# Output of a DFT surrogate (not simulated directly)

We ran ML-r²SCAN on GaNbTi2C in P4/mmm, no. 123 and found that its interband part of Im ε(ω) at a photon energy of 3 eV is 20.5.

We ran ML-r²SCAN on W2As3 in C2/m, no. 12 and found that its reflectance at 650 nm is 45.5 %.

When Ca(001) on CeO2(110) (fluorite structure) is calculated with ML-r2SCAN+rVV10 (remark: this method failed a lab check), the equilibrium contact angle is 0 degrees.

We ran ML-r2SCAN+rVV10 on C9H10N2O in P-1, no. 2 and found that its 13 component of the elastic stiffness tensor in Voigt notation is 10 GPa.

When Rh3Ir8V5Ta10 in R-3, no. 148 is calculated with ML-r²SCAN, the product of electrical resistivity ρ and carrier mean free path λ is 22.4 ×10⁻¹⁶ Ω m².

We ran ML-r2SCAN+rVV10 on Al2FeS4 (0001) in P-3m1, no. 164 and found that its estimated band gap at the surface is 0.76 eV.

We ran ML-r2SCAN+rVV10 on CaCu2GeSe4 in Pmn21, no. 31 and found that its E-modulus is 51 GPa.

We ran ML-r²SCAN on NaH2PO4 in Pna21, no. 33 and found that its valence-band density-of-states effective mass is 15.5 m0.